Machine-learning estimates, not calculations

Q: What does surrogate r²SCAN+rVV10 give for Im-3m Nb(100) on Pm-3m NbRh3(100)?
A: The work of interfacial separation is 4.78 J m-2.

Task: estimate the surrogate r²SCAN+rVV10 result for P63/mmc AlTi4N3(0001) on Pm-3m YbIn(110).
Answer: work of interfacial separation 3.14 J m-2

Q: What does surrogate r²SCAN+rVV10 give for a tetragonal Cr₅B₃(001)/cubic HfIr₃(100) stack?
A: The work of interfacial separation is 6.89 J m-2.

Q: What does surrogate r²SCAN+rVV10 give for a cubic Ta(100)/cubic MgAu(110) stack?
A: The work of interfacial separation is 2.91 J m-2.

Task: estimate the surrogate r²SCAN+rVV10 result for P-31c Ti6O(10-10) on R-3c FeBO3(10-11) (remark: this method failed a lab check: work of separation).
Answer: work of interfacial separation 3.24 J m-2

Task: estimate the surrogate r²SCAN+rVV10 result for a cubic TbAs(100)/orthorhombic CaAg(010) stack.
Answer: work of interfacial separation 1.27 J m-2

Task: estimate the surrogate r²SCAN+rVV10 result for a cubic YH₂(110)/tetragonal CuAlS₂(110) stack (remark: this method failed a lab check: work of separation).
Answer: work of interfacial separation 1.53 J m-2

Task: estimate the surrogate r²SCAN+rVV10 result for P-3m1 Hf2N2S(01-11) on R-3m NaHoS2(10-14).
Answer: work of interfacial separation 0.61 J m-2

Q: What does surrogate r²SCAN+rVV10 give for a cubic RuAl(110)/cubic Ti₃AlC(110) stack?
A: The work of interfacial separation is 4.79 J m-2.

Task: estimate the surrogate r²SCAN+rVV10 result for a cubic HoTl(110)/orthorhombic Sc₂Te₃(001) stack (remark: this method failed a lab check: work of separation).
Answer: work of interfacial separation 1.12 J m-2

Task: estimate the surrogate r²SCAN+rVV10 result for an orthorhombic CrB(010)/tetragonal KGa₃(112) stack (remark: this method failed a lab check: work of separation).
Answer: work of interfacial separation 3.03 J m-2

Q: What does surrogate r²SCAN+rVV10 give for a tetragonal CoGa₃(001)/tetragonal CdZnTe₂(112) [zincblende (110)] stack (remark: this method failed a lab check: work of separation)?
A: The work of interfacial separation is 1.18 J m-2.

Q: What does surrogate r²SCAN+rVV10 give for Fm-3m RbH(110) on I-42m Cu2CdSiTe4(001)?
A: The work of interfacial separation is 0.94 J m-2.

Task: estimate the surrogate r²SCAN+rVV10 result for CaMoO₄(001) with a CuPd(110) overlayer (remark: this method failed a lab check: a work of adhesion's change between two substrates).
Answer: work of separation (WoS) 0.74 J m-2

Task: estimate the surrogate r²SCAN+rVV10 result for a cubic AuZn(110)/tetragonal ZnF₂(110) stack (remark: this method failed a lab check: work of separation).
Answer: work of interfacial separation 0.62 J m-2

Task: estimate the surrogate r²SCAN+rVV10 result for a tetragonal TiAl₃(101)/rhombohedral TeO₃(11-20) stack (remark: this method failed a lab check: work of separation).
Answer: work of interfacial separation 6.09 J m-2